Surrogate-model predictions

At the ML-predicted HSE06 level, Re on W's site next to interstitial vanadium (V, which isn't a vacancy) in 2H-WS2 (P63/mmc) shows a binding energy E_b (energy cost of separating the pair) for neutral defects of 0.94 eV.

According to estimated HSE06, one Zr atom in place of a host In atom immediately neighbouring interstitial N in bixbyite In2O3 has a binding energy (positive if they attract) (Zr_In(+1) + N_i(-1) → Zr_In–N_i(0)) of 1.06 eV.

At the ML-DFT-HSE06 level, vanadium (V, which isn't a vacancy) on C's site next to interstitial Li in 4H-SiC (P63mc) shows an association energy (n-type limit, E_F = E_c, positive if bound) of 1.26 eV.

According to ML-predicted HSE06, C on O's site next to Cu on Hf's site in monoclinic HfO2 has a neutral complex dissociation energy of 7.08 eV.

According to ML-predicted HSE06, a complex of a Zn vacancy and an extra, interstitial O atom in zinc-blende ZnTe has a neutral complex dissociation energy of 0.75 eV.

At the ML-estimated HSE06 level, an interstitial Na atom in the first coordination shell of the Mg_Si substitutional defect in β-Si3N4 shows a binding energy associated with Mg_Si(0) + Na_i(+1) → Mg_Si–Na_i(+1) of 0.56 eV.

At the estimated HSE06 level, a complex of a Li interstitial and an O atom at an interstitial site in zinc-blende SiGe (an ordered alloy) shows a binding energy of the pair in charge state +1 of 0.35 eV.

At the surrogate HSE06 level, the nearest-neighbour pair of I occupying one O site and an interstitial Li atom in rock-salt MgO shows a Fermi-level-dependent binding energy at the conduction band's bottom of 0.9 eV.

According to surrogate HSE06, Zn on Ga's site next to interstitial O in wurtzite GaN has a reaction energy gain for Zn_Ga(-1) + O_i(0) → Zn_Ga–O_i(-1) of 0.16 eV.

According to ML-estimated HSE06, a nearest-neighbor pair of lithium replacing a molybdenum atom and substitutional beryllium on the molybdenum sublattice in 2H-MoS2 (P63/mmc) has a binding energy of the pair in charge state -2 of 1.02 eV.

At the ML-HSE06 level, Sb on Zn's site next to Zn on O's site in crystalline InGaZnO4, with Ga and Zn ordered in rows shows a binding energy for E_F pinned at mid-gap of -0.08 eV.

According to ML-predicted HSE06, a complex of Li substituting for Ga and the C_Ga substitutional defect at nearest-neighbour separation in beta-Ga2O3 (C2/m) has a binding energy of the neutral pair of 4.2 eV.